Estimates for ideal, clean interfaces

crystal  method  work of separation [J/m²]
film of CsCl-type ThTe(111) on cubic Pd3Sn(111)  ML-estimated r2SCAN+rVV10  2.91